Calculated results with some random noise added

{"formula": "m-HfO2", "case": "Al_{Hf}–S_{O} complex", "xc": "approximate hybrid DFT (HSE06)", "remark": "the host may rearrange around Al_Hf–S_O(+5); Al_Hf–S_O(+5) may not be converged; a level of Al_Hf–S_O may be missing", "transition level above valence band (+5/+3) [eV]": 1.47}